- AlAsSb (Sb fraction 0.875)–In0.4375Al0.5625As0.5Sb0.5 heterointerface on a (001) InAs substrate: ML-HSE06 with spin–orbit coupling (remark: this method failed a lab check) valence band step from In0.4375Al0.5625As0.5Sb0.5 to AlAs0.125Sb0.875 0.0 eV
- AlGaAs (Al fraction 0.4375)–AlAs0.8125P0.125Sb0.0625 heterointerface on a (001) AlAs0.4375P0.5625 substrate: ML-HSE06 with spin–orbit coupling (remark: this method failed a lab check) valence band step from AlAs0.8125P0.125Sb0.0625 to Al0.4375Ga0.5625As 0.2 eV
- In0.6875Al0.3125As0.5P0.5–In0.6875Al0.3125As0.6875P0.3125 heterointerface on a (001) GaAs substrate: ML-HSE06 with spin–orbit coupling (remark: this method failed a lab check) valence band step from In0.6875Al0.3125As0.6875P0.3125 to In0.6875Al0.3125As0.5P0.5 -0.1 eV
- GaP–Al0.5Ga0.5As0.375P0.625 heterointerface on a (001) GaAs0.5Sb0.5 substrate: ML-HSE06 with spin–orbit coupling (remark: this method failed a lab check) valence band step from Al0.5Ga0.5As0.375P0.625 to GaP 0.2 eV
- CdSTe (Te fraction 0.9375)–CdTe heterointerface on a (001) CdTe substrate: ML-HSE06 with spin–orbit coupling (remark: this method failed a lab check) valence band step from CdTe to CdS0.0625Te0.9375 0.0 eV
- InAsP (P fraction 0.6875)–Al0.5Ga0.5As0.25Sb0.75 heterointerface on a (110) InP substrate: ML-HSE06 with spin–orbit coupling (remark: this method failed a lab check) valence band step from Al0.5Ga0.5As0.25Sb0.75 to InAs0.3125P0.6875 -0.7 eV
- In0.4375Ga0.5625As0.6875P0.3125–ZnSTe (Te fraction 0.5625) heterointerface on a (001) GaAs substrate: ML-HSE06 with spin–orbit coupling (remark: this method failed a lab check) valence band step from ZnS0.4375Te0.5625 to In0.4375Ga0.5625As0.6875P0.3125 0.2 eV
- In0.1875Ga0.8125As0.25Sb0.75/In0.5Al0.5As0.125P0.875 on In0.6875Ga0.3125As(001): ML-HSE06 with spin–orbit coupling (remark: this method failed a lab check) valence band step from In0.5Al0.5As0.125P0.875 to In0.1875Ga0.8125As0.25Sb0.75 1.1 eV